Approximate values from a learned model (not first-principles results)

ML-r2SCAN+rVV10 gives the 1L MoTe2/Ta (111) interface a unrelaxed work of separation of 1.62 J/m².
ML-r2SCAN+rVV10 predicts that the 1L MoTe2/IrTe2 interface has a unrelaxed work of separation of 0.35 J/m².